These calculated values have been blurred a little, so none is exact.

The short answer is that the approximate r2SCAN lowest site segregation energy ΔE_seg for the W host with Au solute at T = 450 K is -2.32 eV.
Approximate HSE06 puts the charge-state transition level (4-/3-) under the CBM for a silicon monovacancy (VSi) in β-Si3N4 (remark: v_Si(-4) may not be converged; v_Si can rearrange into a lower defect) at about 2.4 eV.
Approximate HSE06 | N on P's site next to O on P's site in zinc-blende InP (F-43m) | E_b (Fermi energy at mid-gap, positive = bound) | about 0.0 eV
Method: approximate r2SCAN; property: lowest total energy found for defects 3.85 Å apart minus that of the nearest pair in the -1 charge state; structure: substitutional zinc neighboring substitutional arsenic (ZnSi–AsSi) in Si; value: 0.95 eV.
Density functional theory with approximate r²SCAN+rVV10 with HSE06 band edges puts the φ_Bn for the ZrRu(100)/AlInN2(010) [wurtzite (10-10)] contact (remark: this method failed a lab check: a barrier's change between two metals on one substrate) at 0.5 eV.
Next is a MoS2/HfSeS van der Waals heterostructure, where approximate r²SCAN+rVV10 with HSE06 band edges puts the electron barrier from HfSeS into MoS2 at about 0.5 eV.
What does approximate HSE06 give for the E_b (neutral defects, positive = bound) of an oxygen monovacancy neighboring a zinc dopant on a gallium site (VO–ZnGa) in β-Ga2O3 (C2/m, no. 12)? about 2.05 eV.
The table lists the approximate HSE06 with spin–orbit coupling electron barrier from MgS0.375Se0.625 into MgSe0.875Te0.125 for a MgS1−xSex (x = 0.625)/MgSe1−xTex (x = 0.125) heterostructure grown on CdS(001) as 0.09 eV.
The entry for a WTeSe/MgAl2Se4 van der Waals heterostructure (remark: this method failed a lab check: barrier for holes) records the approximate r²SCAN+rVV10 with HSE06 band edges hole barrier from MgAl2Se4 into WTeSe as about -0.56 eV.
The approximate r²SCAN (Ansatz, unrelaxed, k points: 4) result for the electron Schottky barrier shift Δφ_Bn of phosphorus replacing silicon at site 1 (surrounded by 3 Ge and 1 Si) in atomic layer 2 of sample 4 of an amorphous Ni0.50(Si,Ge)0.50 contact on Si0.5Ge0.5 is -0.41 eV.
In approximate r2SCAN, the migration barrier ΔE_m in all three dimensions (upper limit) associated with O migration by the interstitial mechanism in WSe2 (P63/mmc, bulk 2H, charge 0) is about 2.69 eV.
The entry for a Sc3Si5 contact on AlGaN2(10-10) (remark: this method failed its lab check) records the approximate r²SCAN with HSE06 band edges φ_Bp as about 2.81 eV.
Note on a fluorine dopant on a nitrogen site (FN) in GaN: metastable charge-state transition level (0/+) referenced to the VBM with approximate r2SCAN is 2.2 eV.
If you need the electron Schottky barrier shift Δφ_Bn for P substituting for Si in atomic layer 1 (site 3, coordinated by 2 Ti, 1 Ge and 2 Si) in sample 1 of an amorphous Ti0.62(Si,Ge)0.38 contact on Si0.5Ge0.5, approximate r²SCAN (VASP, relaxed, cells: 2) gives -0.2 eV.
Going by approximate HSE06, the peak energy of the highest guest-atom jump for gallium-vacancy-assisted migration of gallium-site beryllium in GaN (q=-4) (remark: The guest and the vacancy have formal charges of one sign, so they may repel, and be kept together only by the definition) should be 2.37 eV.
The approximate r2SCAN result for the lowest total energy found for defects 4.56 Å apart minus that of the nearest pair in the +2 charge state of F on O's site next to F on O's site in wurtzite ZnO (P63mc) is about -0.5 eV.
For the E_b (neutral defects, positive = bound) for a selenium monovacancy neighboring an aluminum dopant on a zinc site (VSe–AlZn) in ZnSe (remark: the host may rearrange around Al_Zn–v_Se(0)), the approximate HSE06 value is about -0.29 eV.
Evaluating the E_b (N_O^{•••} + Si_Hf^{×} ⇌ (N_O–Si_Hf)^{•••}, positive = bound) for a silicon dopant on a hafnium site neighboring a nitrogen dopant on an oxygen site (SiHf–NO) in o-HfO2 (Pca21, no. 29) with approximate r2SCAN gives about 2.26 eV.
